Estimated by a model fitted to DFT

Q: What does ML-HSE06 give for Be on Si's site next to Ga on Si's site in Si2N2O [Cmc21]?
A: The pair binding energy for a Fermi level at mid-gap is -1.48 eV.